Estimated by a model fitted to DFT

W(100) [Pm3̄n]/HgIn(101̄4) [R3̄m] interface by ML-r2SCAN+rVV10 => work of separation W_sep 3 J m⁻²
PtGe₂(110) [Pnnm]/NaO(101̄0) [P6̄2m] interface by ML-r2SCAN+rVV10 (remark: this method failed a lab check: work of separation) => work of separation W_sep 1 J m⁻²
CoAl(110) deposited on RuSi(110) by ML-r2SCAN+rVV10 (remark: this method has passed no lab check, and failed one on pairs that react) => work of separation W_sep 4.2 J m⁻²
P63/mmc Nb2GaC(0001) on Cmcm CaTi2O4(021) by ML-r2SCAN+rVV10 => work of separation W_sep 3.4 J m⁻²
TiB₂(0001) [P6/mmm]/PbO(100) [Pbcm] interface by ML-r2SCAN+rVV10 (remark: this method failed a lab check: work of separation) => work of separation W_sep 1.3 J m⁻²
Fm-3m Al(110) on Pm-3m LaPb3(100) by ML-r2SCAN+rVV10 => work of separation W_sep 1.5 J m⁻²
SeO₂(100) [P4₂/mbc]/GaSe(0001) [P6̄m2] interface by ML-r2SCAN+rVV10 => work of separation W_sep 0.2 J m⁻²
Ta(110) deposited on LaAlO₃(101̄0) by ML-r2SCAN+rVV10 (remark: this method failed a lab check: a work of adhesion's change between two substrates) => work of separation W_sep 1.9 J m⁻²
ScAl₃(111) [Pm3̄m]/PdTe(101̄0) [P6₃/mmc] interface by ML-r2SCAN+rVV10 => work of separation W_sep 1.7 J m⁻²
P4/nmm AgLaOS(001) on Cmcm AgCuS(110) by ML-r2SCAN+rVV10 => work of separation W_sep 1.6 J m⁻²
PdCoO₂(011̄2) [R3̄m]/TlBr(110) [Pm3̄m] interface by ML-r2SCAN+rVV10 (remark: this method failed a lab check: work of separation) => work of separation W_sep 0.7 J m⁻²
Pr(0001) [P6₃/mmc]/Ca₂SnO₄(101) [Pbam] interface by ML-r2SCAN+rVV10 (remark: this method failed a lab check: work of separation) => work of separation W_sep 1.8 J m⁻²